Approximate values: calculated results with some random noise added.

Checked the approximate r2SCAN+rVV10 with HSE06 band edges VBO (LaAlO3 relative to Ge2Sb2Te5) for Pm-3m LaAlO3(110) on P-3m1 Ge2Sb2Te5(0001) and got -3.02 eV.
Property: VBO (GeO2 relative to Nb2O5); system: a trigonal GeO2(10-10)/monoclinic Nb2O5(100) junction; approximate r2SCAN+rVV10 with HSE06 band edges value: about -1.58 eV.
For a system consisting of a cubic BaSnO3(110)/rhombohedral BaTiF6(01-12) junction, the approximate r2SCAN+rVV10 with HSE06 band edges VBO (BaSnO3 relative to BaTiF6) is 3.33 eV.
Modelling a rhombohedral Ge4As2Te7(0001)/rhombohedral LaAlO3(0001) junction with approximate r2SCAN+rVV10 with HSE06 band edges, one finds that the VBO (Ge4As2Te7 relative to LaAlO3) is 2.9 eV.
Approximate r2SCAN+rVV10 with HSE06 band edges puts the VBO (C relative to Cu2O) for Fd-3m C(110) on Pn-3m Cu2O(110) at -0.12 eV.
For reference, the approximate r2SCAN+rVV10 with HSE06 band edges VBO (Pb3O4 relative to ZrSiO4) for Pbam Pb3O4(110) on I41/amd ZrSiO4(100) is about 1.3 eV.
System: an InSe(0001) (P63/mmc)/orthorhombic AlGaN2(010) [wurtzite (10-10)] junction; functional: approximate r2SCAN+rVV10 with HSE06 band edges; VBO (InSe relative to AlGaN2): 0.6 eV.
Modelling an orthorhombic LaInO3(110)/hexagonal InGaO3(0001) junction with approximate r2SCAN+rVV10 with HSE06 band edges, one finds that the VBO (LaInO3 relative to InGaO3) is about 0.18 eV.
When a tetragonal CuInS2(103)/anti-PbCl2-type Cs2S(100) junction is treated with approximate r2SCAN+rVV10 with HSE06 band edges, the VBO (CuInS2 relative to Cs2S) is about -0.11 eV.
Result for a cubic AlAs(111)A/InSe(0001) (P-6m2) junction, approximate r2SCAN+rVV10 with HSE06 band edges level, VBO (AlAs relative to InSe): 0.44 eV.
System: a pyrochlore Ca2Ta2O7(100)/M'-GdTaO4(001) junction (remark: 4f levels left out); functional: approximate r2SCAN+rVV10 with HSE06 band edges; VBO (Ca2Ta2O7 relative to GdTaO4): about 0.43 eV.
Modelling P-3m1 HfS2(0001) on Pmn21 Cu2ZnSiS4(010) with approximate r2SCAN+rVV10 with HSE06 band edges, one finds that the VBO (HfS2 relative to Cu2ZnSiS4) is about -0.1 eV.
In approximate r2SCAN+rVV10 with HSE06 band edges, the VBO (InF3 relative to RhF3) associated with a rhombohedral InF3(0001)/rhombohedral RhF3(0001) junction is -2.7 eV.
